Estimates, from a fitted model

Columns: ML-estimated band gap [electron-volts]; ML-estimated formation enthalpy [eV per atom]; ML-estimated heat conductivity [W/(m K)]; ML-estimated static dielectric constant ε(0); ML-estimated shear modulus [GPa]
HfTeO 1.23, -2.34, 3.92, 20.7, 33
Rb₂HgCl₄ 3.83, -1.64, 0.62, 7.5, 4.6
Sb₀.₄₂AgS₂As₀.₅₈ 1.90, -0.20, 0.324, 24.3, 12
TlNdS₃ 1.90, -1.31, 0.97, 20.3, 22
KSm0.96Sb0.04GeSe4 2.15, -1.27, 0.87, 11.9, 13
ScV(CaO₃)₂ 2.57, -3.30, 3.20, 34.3, 77
MnBiTlPbSe₄ 0.61, -0.50, 0.51, 67, 18
GeP₀.₆As₀.₄ 0.92, -0.12, 9.2, 13.4, 29
NiI₁.₂Br₀.₈ 2.21, -0.47, 2.11, 6.4, 11
Ca₁.₂Sr₀.₈ScTaO₆ 4.61, -3.54, 2.82, 29.7, 90
As5IO7 3.16, -1.22, 1.95, 10.0, 16
Li₂Tm₂SiO₆ 6.65, -3.34, 2.80, 11.6, 68
NdCoS3 0.70, -1.44, 1.89, 20.2, 43
RbTiNbO₅ 3.25, -2.94, 1.67, 33.8, 51
CsPbI₂.₇₄O₀.₂₆ 1.88, -1.11, 0.230, 17.3, 6.8
Ca₁.₉₆Ba₀.₀₄MgN₂ 2.59, -0.96, 3.83, 15.2, 48
Bi₁.₉₂Dy₀.₀₈PbS₄ 1.03, -0.43, 0.67, 109, 23
Sr₂.₈₅Ca₀.₁₅MgIrO₆ 0.97, -2.56, 2.36, 12.6, 55
Rb₁.₉₅Cs₀.₀₅PdBr₄I₂ 1.35, -1.04, 0.60, 10.1, 6.3
LiBaN 1.24, -0.57, 2.05, 24.8, 19
LiNiBO3 4.08, -2.18, 6.0, 7.8, 63
Na1.05Tl0.8Zn0.66Cd0.44SnS4.1 2.39, -0.78, 0.69, 12.9, 14
ordered Mg₀.₅Hg₀.₅S 2.49, -0.93, 1.62, 10.4, 17
Cs3GaGe2O7 (C2/c) 4.77, -2.08, 1.35, 7.9, 20
K3FeSi2O7 3.38, -2.56, 2.49, 7.8, 28
K₂Pb₃Sr₃O₉F₂ 2.51, -2.11, 1.45, 17.0, 36
LuNb2Bi8ClO18 2.90, -1.88, 0.79, 61, 38
EuCu₃Ni₄O₁₂ 0.22, -1.18, 5.4, 21.0, 90
BaSbBrO₂ 3.49, -2.21, 1.22, 12.2, 19
LaFeWO₆ 2.24, -2.60, 3.01, 26.6, 53
Sr4ZrOs3O12 0.39, -2.41, 2.09, 29.6, 54
YLaSeO₂ 3.47, -3.51, 5.2, 17.2, 50